Crystal  Symmetry  Method  Remark  Result
YPt₂ (111) deposited on Li₃As (101̄0)  -  ML-r²SCAN+rVV10  this method failed a lab check  separation work 1.58 J/m²
AgZn/Si (110) interface, with P segregation  -  ML-r²SCAN  -  interface energy per unit area 0.78 J/m²
SnGe3MoO8  I41/amd  ML-r²SCAN+U  -  formation energy from the elements -1.68 eV/atom
F-43m BeTe(111)B on P63/mmc Ho(0001)  -  ML-r²SCAN+rVV10  this method failed a lab check  separation work 2.30 J/m²